1. orthorhombic Tm2ZrS5 (Pbam): ML-r2SCAN meta-GGA mean linear CTE at 300 K 11 10⁻⁶/K
2. monoclinic Al7As3O18 (P2/m): ML-r2SCAN+rVV10 incompressibility 217 GPa
3. Sc2FeCoNi2 (I-4): ML-r2SCAN meta-GGA estimated band-gap energy 0.0 eV
4. Fm-3m SrSe(100) on Fd-3m ZnAl2O4(100): ML-r2SCAN+rVV10 with HSE06 band edges valence band offset Ev(SrSe) − Ev(ZnAl2O4) 2.5 eV